# Values estimated by a neural network for real and hypothetical materials

| Compound | Space group | Functional | Lowest plasma frequency [eV] |
|---|---|---|---|
| Fe6 Sc1 Ti6 | Immm | ML-r²SCAN | 2.22 |
| PdMg5Zn7 | Imm2 | ML-r²SCAN | 4.71 |